a (021)-oriented Cu2 Pd1 Ta1 surface (space group Pmmn, No. 59) was studied in ML-DFT (r2SCAN), where its Ead of H using r²SCAN equals -0.75 eV.
V_O⁰ in Ca2 La1 O6 Ta1 (space group R3, No. 146) (O-rich) was studied in ML-DFT (r2SCAN), where its energy of formation equals 6.88 eV.
In1 La1 Li1 N4 V1 (space group I4̄, No. 82) was studied in ML-DFT (r2SCAN), where its modulus of rigidity equals 45.7 GPa.
SrTeF6 (space group P-1) was studied in ML-hybrid DFT (HSE06), where its estimated electronic band gap equals 5.44 eV.
Sr3In2Si3O12 (space group P2/m) was studied in ML-r2SCANh (remark: without LO-TO splitting), where its maximum zone-center phonon frequency (no LO-TO splitting) equals 1038 1/cm.
Within ML-r2SCAN with HSE06 band edges, Clᵢ in magnesia (MgO) (in the growth that favours it most) (remark: further charges may be stable) is found to have a formation energy with the Fermi level at midgap of 8.29 eV.
Mo1 O6 Ra3 (space group C2/m, No. 12) was studied in ML-hybrid DFT (HSE06), where its high-frequency dielectric constant equals 4.32.
Within ML-hybrid DFT (HSE06), Hᵢ in P4 S24 Sb2 Sn9 (space group P3̄m1, No. 164) (remark: further charges may be stable) is found to have a (1+/0) CTL above the VBM of 1.13 eV.